Estimates, from a fitted model

For each compound: ML-estimated average atomic volume [Å³]; ML-estimated bulk modulus K [GPa]
Al3Co5: 11.7, 169
ordered Cs3Si4.5Sn0.5H3O13: 15.1, 41.1
P42/nmc ErRh9Fe4Mo6: 14.4, 239
InTlBa2Sb2S7: 28, 30.2
V4CaK2O12: 16.5, 41.3
La5.76Ce0.24FeBr10: 33, 25.5
Ni2Mg2P: 14.3, 106
Mg2CuSe3: 22, 58